These calculated values have been blurred a little, so none is exact.

The approximate r²SCAN value of the total energy with the impurity replacing Si in the first atomic layer of Si minus that with it at the main interface site for substitutional Ga on Ge or Si sites at the Si0.5Ge0.5/Si(001) interface (1.69×10¹⁴ per cm²) (remark: the alloy is an ordered stand-in) is 0.01 eV.
Approximate r2SCAN+rVV10 with HSE06 band edges n-SBH for a MgCu2(110) contact to AlGaAs2(100) [zincblende (110)] (remark: this method failed a lab check: a barrier's change between two metals on one substrate): 1.22 eV.
The value we adopt for the approximate r2SCAN+rVV10 with HSE06 band edges conduction band lineup (top layer measured from the bottom layer) of LaOCl/BiClTe bilayer is 2.0 eV.
We report the approximate r²SCAN relative energy of the most stable configuration found at 3.38 Å separation (q = -1, closest pair set to zero) for C on N's site next to Ge on Si's site in β-Si3N4 (P63/m) as 0.16 eV.
Question: For the vacancy-aluminum pair (VO–AlSi) in sinoite (disilicon dinitride oxide), what is the metastable (+1/0) donor level below the conduction band in approximate HSE? Answer: about 5.1 eV.
At the approximate r²SCAN level, the unrelaxed interfacial separation energy per unit area for Mn3Pt on amorphous Al2O3 (remark: a learned potential made the glass) is 1.94 J/m^2.
In the approximate HSE description of the hydrogen-vacancy pair (H_i–V_In) in bixbyite indium(III) oxide (remark: the host may rearrange around v_In–H_i(+1)), the (+1/-2) transition level above the valence band is 1.52 eV.
[approximate r²SCAN] The upper-bound estimate of the three-dimensional migration energy barrier for Zr migration by the vacancy mechanism in HfO2 (Pca21, polar orthorhombic, on Hf's site, paired with a vacancy of Hf, charge -4) (remark: The r2SCAN search in 96 sites also met a path whose top is at only about 2.3 eV) is 4.23 eV.
Entry for migration of the ruthenium interstitial in θ-aluminum oxide (+1 charge state, unpaired electrons: 1): approximate r²SCAN upper-bound migration energy Em parallel to the (2 0 -1) plane = about 2.5 eV.
Checked the approximate r²SCAN metastable (+1/0) donor level above the valence band for P vacancy in zinc-blende InP (F-43m) and got 0.5 eV.
As for vacancy-mediated germanium diffusion on the scandium sublattice in bixbyite scandia (-2 charge state), the energy at the top of the highest solute-atom jump with approximate HSE comes out at about 3.05 eV.
As for SnSe2 on ZrNBr (remark: this method failed a lab check: barrier for holes), the valence band lineup (bottom layer measured from the top layer) with approximate r2SCAN+rVV10 with HSE06 band edges comes out at about -0.48 eV.
